Predictions of a model fitted to DFT for materials that may not exist (not first-principles results).

ML-HSE run on ScInS3 (space group R3c) finished: ε∞ = 7.16
ML-HSE run on monoclinic Ag4HfS4 (space group Cm, #8) finished: ε∞ = 5.96
ML-r2SCAN and r2SCAN+rVV10 run on MgH2 (space group Pbca) finished: ε∞ = 4.19
ML-r2SCAN+U and HSE06 run on trigonal KZnFeF6 (space group P-31c, #163) finished: ε∞ = 2.05
ML-HSEsol run on Mg3Ti5Zn2O10 (space group P-1) finished: ε∞ = 6.15
ML-HSE run on monoclinic C15H15IN2O4 (space group Cc, #9) finished: ε∞ = 2.94
ML-HSE run on orthorhombic Li2AgSbSe4 (space group Fmm2, #42) finished: ε∞ = 6.02
ML-HSE run on MnNbO4 (space group P2/c) finished: ε∞ = 5.75
ML-r²SCAN run on tetragonal NaAgF4 (space group I4/mcm, #140) finished: ε∞ = 2.71
ML-HSE run on hexagonal K4Er(P3O9)2Cl·3H2O (space group P6_3/m, #176) finished: ε∞ = 2.31
ML-r²SCAN run on cubic Rb3SiF7 (space group Fm-3m, #225) finished: ε∞ = 1.94
ML-HSE run on rhombohedral ZnSi(ScO3)2 (space group R-3, #148) finished: ε∞ = 3.88
ML-HSE run on triclinic BaIn(BO3)F2 (space group P-1, #2) finished: ε∞ = 2.76
ML-r2SCAN and r2SCAN+rVV10 run on orthorhombic CsHoCdSe3 (space group Cmcm, #63) finished: ε∞ = 5.13
ML-HSE run on orthorhombic K2CrCl5·H2O (space group Pnma, #62) finished: ε∞ = 2.67
ML-r²SCAN run on trigonal RbNa4V2SbO10 (space group P-3m1, #164) finished: optical dielectric constant calculated with r2SCAN = 2.96